According to ML-r2SCAN with HSE06's shift, amorphous Al-B-Ge-O (cation ratio Al:B:Ge = 64:18:18) (remark: a learned potential made the glass; this method failed a lab check) has an index of refraction at 633 nm of 1.67.